Values estimated by a neural network for known or invented materials.

We ran ML-r²SCAN with HSE06 band edges on a Cr$_{3}$Si/Ge(110) stack (remark: this method failed a lab check) and found that its Schottky barrier height for electrons is 0.5 eV.

When a VGe$_{2}$/CdS(10-10) stack is calculated with ML-r²SCAN with HSE06 band edges (remark: this method failed a lab check), the Schottky barrier height for electrons is 0.2 eV.

When a MnNi$_{3}$/diamond(001) stack is calculated with ML-r²SCAN with HSE06 band edges (remark: this method failed a lab check), the Schottky barrier height for electrons is 4.3 eV.

When a Ti$_{3}$Au/AlGaN$_{2}$(000-1) stack is calculated with ML-r²SCAN with HSE06 band edges (remark: this method failed a lab check), the Schottky barrier height for electrons is 1.4 eV.

When a Rh/3C-SiC(001) stack is calculated with ML-r²SCAN with HSE06 band edges (remark: this method failed a lab check), the Schottky barrier height for electrons is 0.8 eV.

When a ZrAl$_{3}$/β-Ga$_{2}$O$_{3}$(100) stack is calculated with ML-r²SCAN with HSE06 band edges (remark: this method failed a lab check), the Schottky barrier height for electrons is 0.0 eV.

We ran ML-r²SCAN with HSE06 band edges on a CaGe/6H-SiC(0001) stack (remark: this method failed a lab check) and found that its Schottky barrier height for electrons is 0.6 eV.

When a HfIr$_{3}$/SiGe(001) stack is calculated with ML-r²SCAN with HSE06 band edges (remark: this method failed a lab check), the Schottky barrier height for electrons is 0.7 eV.

We ran ML-r²SCAN with HSE06 band edges on an YRh/In$_{2}$AsP(001) stack (remark: this method failed a lab check) and found that its Schottky barrier height for electrons is -0.3 eV.

We ran ML-r²SCAN with HSE06 band edges on a Pd$_{2}$B/BAs(110) stack (remark: this method failed a lab check) and found that its Schottky barrier height for electrons is 1.4 eV.

We ran ML-r²SCAN with HSE06 band edges on a NbC/Si(001) stack, with Ga segregated at the interface (remark: this method failed a lab check) and found that its Schottky barrier height for electrons is 0.4 eV.

When an Y$_{2}$Au/Si(001) stack is calculated with ML-r²SCAN with HSE06 band edges (remark: this method failed a lab check), the Schottky barrier height for electrons is 0.1 eV.

When a Hf$_{2}$Si/InGaP$_{2}$(110) stack is calculated with ML-r²SCAN with HSE06 band edges (remark: this method failed a lab check), the Schottky barrier height for electrons is 0.7 eV.

We ran ML-r²SCAN with HSE06 band edges on a Ca$_{5}$Sb$_{3}$/c-BN(110) stack (remark: this method failed a lab check) and found that its Schottky barrier height for electrons is 1.9 eV.

When a NbRh/GaSb(001) stack is calculated with ML-r²SCAN with HSE06 band edges (remark: this method failed a lab check), the Schottky barrier height for electrons is 0.4 eV.

When a PdSn$_{3}$/AlGaN$_{2}$(10-10) stack is calculated with ML-r²SCAN with HSE06 band edges (remark: this method failed a lab check), the Schottky barrier height for electrons is 2.0 eV.

When PdSn on CdS(10-10) is calculated with ML-r²SCAN with HSE06 band edges (remark: this method failed a lab check), the Schottky barrier height for electrons is 0.4 eV.

We ran ML-r²SCAN with HSE06 band edges on an Y$_{3}$Au$_{2}$/ZnS(001) stack (remark: this method failed a lab check) and found that its Schottky barrier height for electrons is 0.8 eV.

We ran ML-r²SCAN with HSE06 band edges on an Au$_{5}$Sn/ZnO(0001) stack (remark: this method failed a lab check) and found that its Schottky barrier height for electrons is -0.1 eV.

When a NbRh$_{3}$/4H-SiC(000-1) stack is calculated with ML-r²SCAN with HSE06 band edges (remark: this method failed a lab check), the Schottky barrier height for electrons is 1.2 eV.

We ran ML-r²SCAN with HSE06 band edges on a ZrGa$_{2}$/InP(001) stack (remark: this method failed a lab check) and found that its Schottky barrier height for electrons is 0.3 eV.

When Pt3Ga on AlGaN2(10-10) is calculated with ML-r²SCAN with HSE06 band edges (remark: this method failed a lab check), the Schottky barrier height for electrons is 2.2 eV.

We ran ML-r²SCAN with HSE06 band edges on a Ni$_{2}$B/3C-SiC(110) stack (remark: this method failed a lab check) and found that its Schottky barrier height for electrons is 0.6 eV.

When a VPt$_{2}$/β-Ga$_{2}$O$_{3}$(001) stack is calculated with ML-r²SCAN with HSE06 band edges (remark: this method failed a lab check), the Schottky barrier height for electrons is 0.4 eV.

We ran ML-r²SCAN with HSE06 band edges on a ZrCo$_{2}$/Si(111) stack (remark: this method failed a lab check) and found that its Schottky barrier height for electrons is 0.4 eV.

We ran ML-r²SCAN with HSE06 band edges on a V/ZnO(0001) stack (remark: this method failed a lab check) and found that its Schottky barrier height for electrons is -0.6 eV.

We ran ML-r²SCAN with HSE06 band edges on a ScNi$_{2}$/c-BN(110) stack (remark: this method failed a lab check) and found that its Schottky barrier height for electrons is 2.9 eV.

When a Ca$_{3}$Au/SiGe(001) stack is calculated with ML-r²SCAN with HSE06 band edges (remark: this method failed a lab check), the Schottky barrier height for electrons is 0.3 eV.

We ran ML-r²SCAN with HSE06 band edges on a ZrGa/InGaAs$_{2}$(001) stack (remark: this method failed a lab check) and found that its Schottky barrier height for electrons is -0.1 eV.

We ran ML-r²SCAN with HSE06 band edges on a Pt$_{2}$Ge/β-Ga$_{2}$O$_{3}$(-201) stack (remark: this method failed a lab check) and found that its Schottky barrier height for electrons is 0.8 eV.

We ran ML-r²SCAN with HSE06 band edges on ZrRh3 on β-Ga2O3(-201) (remark: this method failed a lab check) and found that its Schottky barrier height for electrons is 0.1 eV.

We ran ML-r²SCAN with HSE06 band edges on a Ni$_{2}$In$_{3}$/6H-SiC(000-1) stack (remark: this method failed a lab check) and found that its Schottky barrier height for electrons is 1.3 eV.